Values estimated by a neural network (not first-principles results)

ML-r²SCAN+rVV10 gives amorphous Si59B24Co17 oxide (remark: a learned potential made the glass) an energy of formation ΔE_f of -2.73 eV/atom.
ML-DFT-r2SCAN predicts that Ca3Be2Se5 (P2_1/c, monoclinic) has an electronic dielectric constant of 5.44.